Calculated results with some random noise added

According to approximate HSE06, the Al_Hf-Al_Hf complex in polar orthorhombic HfO2 [Pca21] has a complex binding energy, Al_Hf(-1) + Al_Hf(-1) → Al_Hf–Al_Hf(-2) of -0.2 eV.